Estimates for ideal, clean interfaces

Formula & Theory & Remark & W_sep [J/m²] \\
\hline
R-3 Pd20Te7(11-20) on Cmcm LaRh(010) & ML-estimated r2SCAN+rVV10 & - & 2.32 \\
Fm-3m VH2(111) on Pm-3n Mo3Ga(100) & ML-estimated r2SCAN+rVV10 & - & 3.15 \\
Ho(10-10) on TaP(103) & ML-estimated r2SCAN+rVV10 & - & 3.37 \\
Cmcm LaRh(010) on Cmc21 Rb2Se3(110) & ML-estimated r2SCAN+rVV10 & this method failed a lab check: work of separation & 1.7 \\
NiSb2(010) on GeSe(001) & ML-estimated r2SCAN+rVV10 & this method failed a lab check: work of separation & 0.53 \\
YSb(100) on ThRh3(110) & ML-estimated r2SCAN+rVV10 & - & 2.93 \\
FeRh(110) on Cs(111) & ML-estimated r2SCAN+rVV10 & - & 0.82 \\
I-43d Y2C3(100) on Fm-3m LaS(100) & ML-estimated r2SCAN+rVV10 & - & 1.28 \\
NiSi2(111) on Ta(110) & ML-estimated r2SCAN+rVV10 & - & 3.9 \\
InBi(102) on hexagonal CuAlO2(11-20) & ML-estimated r2SCAN+rVV10 & this method failed a lab check: work of separation & 0.61 \\
LuS(100) on GeAsSe(001) & ML-estimated r2SCAN+rVV10 & this method failed a lab check: work of separation & 0.85 \\
Pt(111) on Y2SiO5(11-1) & ML-estimated r2SCAN+rVV10 & this method failed a lab check: work of separation & 1.25 \\
film of Pt(001) on TiSi(210) & ML-estimated r2SCAN+rVV10 & this method has passed no lab check, and failed one on pairs that react & 4.73 \\
AuSn(0001) on TaS2(0001) & ML-estimated r2SCAN+rVV10 & - & 0.93 \\
P63/mmc NiAs(10-10) on Fm-3m Co(100) & ML-estimated r2SCAN+rVV10 & - & 2.8 \\
CdTe(110) on CuInO2(01-12) & ML-estimated r2SCAN+rVV10 & - & 0.48 \\
cubic TaN(100) on CrB(010) & ML-estimated r2SCAN+rVV10 & - & 3.7 \\
Pm-3m PdCu3(111) on Pm-3m TbHg(111) & ML-estimated r2SCAN+rVV10 & - & 2.81 \\
Cmcm BaPd(010) on Cmc21 WP2(010) & ML-estimated r2SCAN+rVV10 & - & 1.48 \\
film of Ni(001) on baddeleyite-structured ZrO2(111) & ML-estimated r2SCAN+rVV10 & this method failed a lab check: a work of adhesion's change between two substrates & 1.57 \\
Nb(110) on VC(001) (rock salt structure) & ML-estimated r2SCAN+rVV10 & this method has passed no lab check, and failed one on pairs that react & 4.19 \\
Cu(110) on Ni3P(100) & ML-estimated r2SCAN+rVV10 & - & 3.29 \\
TaB2(10-11) on LuIr2(110) & ML-estimated r2SCAN+rVV10 & - & 3.99 \\
BaZrO3(100) on PbS(100) & ML-estimated r2SCAN+rVV10 & - & 1.28 \\
P21/m MoTe2(001) on P63/mmc Hf2S(10-12) & ML-estimated r2SCAN+rVV10 & - & 1.84 \\
Pmmn CuTe(001) on Pmc21 AlInN2(010) [wurtzite (10-10)] & ML-estimated r2SCAN+rVV10 & this method failed a lab check: work of separation & 0.53 \\
NbAs(001) on IrO2(110) & ML-estimated r2SCAN+rVV10 & - & 4.26 \\
TiSi2(001) (Fddd) on ZrS2(0001) & ML-estimated r2SCAN+rVV10 & this method failed a lab check: work of separation & 0.8 \\
P21/c Co2Al9(001) on P4/mmm TiAl(110) & ML-estimated r2SCAN+rVV10 & - & 3.81 \\
TiH2(112) on Y2O3(110) & ML-estimated r2SCAN+rVV10 & this method failed a lab check: work of separation & 1.62 \\
P6/mmm YB2(10-11) on I41/a CaWO4(101) & ML-estimated r2SCAN+rVV10 & this method failed a lab check: work of separation & 1.3 \\
P63/mmc Be(0001) on P-3m1 TiSe2(0001) & ML-estimated r2SCAN+rVV10 & - & 0.41 \\